Estimated by a model fitted to DFT

ML-r²SCAN+rVV10 gives P21/m TaSe3(10-2) on P4/mmm FePd(101) a W_sep of 1.45 J/m^2.

ML-r²SCAN+rVV10 predicts that Ir₂Si (100) on a Si (110) substrate (remark: this method failed a lab check: work of separation) has a W_sep of 4.57 J/m^2.

ML-r²SCAN+rVV10 gives PrPt₂ (110) on a HoNiSb (110) substrate (remark: this method failed a lab check: work of separation) a W_sep of 2.54 J/m^2.

ML-r²SCAN+rVV10 gives PdGe (101) on a HfB₂ (11-20) substrate a W_sep of 3.2 J/m^2.